Surrogate-model predictions

| crystal | space group | case | method | result |
|---|---|---|---|---|
| HfZrO4 | Pc | Ta_Hf-Ti_Hf complex, an ordered alloy | ML-HSE06 | binding energy when E_F lies at mid-gap 0.14 eV |
| diamond-cubic Ge | Fd-3m | Lu on Ge's site next to Pd on Ge's site | estimated HSE06 | binding energy at E_F = the conduction band's bottom 0.23 eV |